Formula	Symmetry	Case	Functional	Remark	Result
SrCaPd8Al2	R3	-	ML-r²SCAN	-	shear modulus G 35.8 GPa
AlO4RbSi	No. 33	-	ML-r2SCAN, quasi-harmonic to first order	-	mean linear thermal expansion coefficient at 300 K from r2SCAN 9.9 ppm/°C
Ga6Os4SiZn	No. 3	-	ML-r²SCAN	-	average electron effective mass 1.31 m_e
PbV2O6	Pnma	(100) surface	an ML model of the study of adsorption in HSE06+D4 (starting from r2SCAN's structures)	-	HSE06-D4 adsorption energy of COOH 0.19 eV
cubic InSb (111)A/tetragonal AgAlSe2 (110), coincidence cell 2	-	-	ML-r2SCAN+rVV10 with HSE06 band edges	-	ΔE_v (InSb relative to AgAlSe2) 1.38 eV
(10-10) AgLuP2S6 surface	No. 163	-	ML-r2SCAN+rVV10	-	surface formation energy 0.34 J m⁻²
HfPt3 contact to AlGaN2 (10-10)	-	-	ML-r²SCAN	-	specific interface energy γ_i 1.77 J m⁻²
a-SiO2/(Nd,Mg)O_x/a-HfO2 (Nd:Mg = 75:25 in the interlayer)	-	-	ML-r²SCAN	a learned potential made the glass; this method failed a lab check; the HfO2 is largely crystalline	change in threshold voltage -0.543 V
face-centered cubic Pt (111)/rhombohedral YOF (0001)	-	-	ML-r2SCAN+rVV10 with HSE06 band edges	this method failed a lab check	E_c − E_F at the interface 4.26 eV
non-crystalline Si29.1Mg6.4O64.5	-	-	an ML model of a learned potential	-	ρ 2.28 g/cm³
Si1−xGex (x = 0.6875)/Al0.625Ga0.375As0.75P0.25 heterojunction grown on GaAs(110)	-	-	ML-HSE06 + spin-orbit coupling	this method failed a lab check	ΔE_c (Al0.625Ga0.375As0.75P0.25 relative to Si0.3125Ge0.6875) 0.21 eV
MoO3	No. 11	Au(i)	ML-r2SCAN+rVV10 with HSE06 band edges	further charges may be stable	(+1/0) defect level above the top of the valence band 2.62 eV
Mg15ZnS16	P-42m	(102) surface	ML-r2SCAN+rVV10	-	E_vac − E_VBM 6.48 eV
non-crystalline Al23.1B12.2Si3.9O60.8	-	-	ML-r²SCAN	a learned potential made the glass	static dielectric constant 6.35
K6O7Si2	No. 14	C(O)	ML-r2SCAN with HSE06 band edges	further charges may be stable	(+1/0) defect level above the top of the valence band 1.69 eV
NiBi2 on InGaP2(001)	-	-	ML-r2SCAN with HSE06 band edges	this method failed a lab check	E_c − E_F at the interface 0.93 eV
non-crystalline Ga20.2La17Ti2.4O60.5	-	-	an ML model of a learned potential	-	ρ 5.20 g/cm³
ClFr4O	No. 15	-	ML-r2SCAN+rVV10	-	predicted bandgap 0.00 eV
amorphous Ta60W23Se17 oxide	-	-	ML-r2SCAN+rVV10	a learned potential made the glass	ρ 6.39 g/cm³
RuOS	P213	S on O's site, in the growth that favours it most	ML-r2SCAN with HSE06 band edges	further charges may be stable	defect formation energy E^f for a mid-gap Fermi level 1.10 eV
Ba3Sr3Li2Tc2O12	C2/c	-	ML-r²SCAN	without LO-TO splitting	top zone-centre optical mode 751 cm^-1
ZrNi2Ga contact to ZnS (001)	-	-	ML-r²SCAN	-	specific interface energy γ_i -0.12 J m⁻²
amorphous SiO2/HfO2 with an oxide layer of 50% La and 50% Ca	-	-	ML-r²SCAN	a learned potential made the glass; this method failed a lab check; the HfO2 is largely crystalline	change in threshold voltage -0.800 V
Mg6O8Ti	No. 225	Ti(Mg)	ML-HSE06	further charges may be stable	(+1/0) defect level above the top of the valence band 4.52 eV